* Ti6CoPa (Pm-3): ML-r2SCAN density of states at the Fermi level 1.31 per eV per atom